Crystal, Space group, Case, Theory, Remark, Result
KReO4, I41/a, "neutral Re vacancy, Re-rich", ML-r²SCAN, -, defect formation energy 10.29 eV
bilayer As2O3, -, -, ML-r²SCAN+rVV10, this method failed a lab check, work of separation 0.285 J/m²
AuAsO4, No. 15, -, ML-HSE06, -, electronic permittivity 3.53
amorphous Ge24S42Te34, -, -, ML-r²SCAN+D3, a learned potential made the glass, formation energy -0.12 eV/atom